# Estimates from a network trained on simulations

rhombohedral YMo6S8(11-20) surface (R-3) by ML-r2SCAN → E_surf 0.63 J/m2
orthorhombic AgAuSe2(0 1 0) surface (Pnnm) by ML-r2SCAN → E_surf 0.23 J/m2